(SiO₂)₀.₉₄₂(Al₂O₃)₀.₀₅₈ glass | ML-r2SCAN+rVV10 (remark: a learned potential made the glass) | Young's modulus: 71 GPa
(SiO₂)₀.₇₃₄(ZrO₂)₀.₂₀₂(Al₂O₃)₀.₀₆₄ glass | ML-r2SCAN+rVV10 (remark: a learned potential made the glass) | Young's modulus: 72 GPa
amorphous La53Co47 oxide | ML-r2SCAN+rVV10 (remark: a learned potential made the glass) | Young's modulus: 79 GPa
Ge₂₀As₁₀Te₄₇Se₂₃ glass (at.%) | ML-r2SCAN+rVV10 (remark: a learned potential made the glass) | Young's modulus: 18.1 GPa